Machine-learning estimates, not calculations

wurtzite ZnO, Na on Zn's site next to interstitial N by ML-estimated HSE06 → energy gain upon Na_Zn(-1) + N_i(0) → Na_Zn–N_i(-1) 0.39 eV
germanium, complex of Si in place of one Ge atom and a Zr_Ge substitution by ML-HSE06 → binding energy of the neutral pair 0.02 eV
β-Si3N4 in P63/m, complex of a Sn_Si substitution and zinc substituting for silicon by surrogate HSE06 (remark: shallow levels aren't counted) → thermodynamic -1/-2 level above the valence band 1.6 eV
zinc-blende SiGe, Cu_i-F_i complex, an ordered alloy by estimated HSE06 → complex binding energy, Cu_i(+1) + F_i(-1) → Cu_i–F_i(0) 0.6 eV